# Approximate values from a learned model for materials that may not exist

PdSc2O4 [P-1] | ML-DFT (r2SCAN) | shear modulus: 61 GPa
monolayer bismuth oxychloride on a vanadium diselenide electrode | ML-r²SCAN+rVV10 with HSE06 band edges (remark: this method failed a lab check) | φ_Bn: 0.55 eV
lanthanum tristannide (110) (Pm-3m) on a Mo3Ge (110) (Pm-3n) substrate, coincidence cell 3 | ML-r²SCAN+rVV10 (remark: this method failed a lab check) | work of separation: 3.30 J/m^2
Sn2SSe [R3m] | ML-r²SCAN+rVV10 | K_0: 30.6 GPa
Al4PtO7 [C2/m] | ML-DFT (r2SCAN) | K_0: 175 GPa
melt-quenched amorphous Al0.57La0.26Y0.17O0.6N0.6 | ML-r²SCAN+rVV10 (remark: a learned potential made the glass) | per-atom formation energy: -2.43 eV/atom
potassium fluoride (100) (Fm-3m) on a CaMg2Bi2 (0001) (P-3m1) substrate | ML-r²SCAN+rVV10 (remark: this method failed a lab check) | work of separation: 0.56 J/m^2
interface between scandium trialuminide (111) and lithium aluminate (100) (γ-LiAlO2 type) | ML-r²SCAN+rVV10 (remark: this method failed a lab check) | work of separation: 0.53 J/m^2
MgZn4Se5 [I-4m2], V(Se) center, in the growth that favours it most | ML-r²SCAN+rVV10 with HSE06 band edges (remark: further charges may be stable) | formation energy for E_F in the middle of the band gap: 2.02 eV
Zr2CoCu3As4 [P63/mmc] | ML-DFT (r2SCAN) | room-temperature resistivity: 53 μΩ-cm
Ba3Au2In9 [Immm] | ML-DFT (r2SCAN) | enthalpy of formation: -0.52 eV/atom
CaFe4Bi3Au4 [P63mc] | ML-DFT (r2SCAN) | room-temperature resistivity: 99 μΩ-cm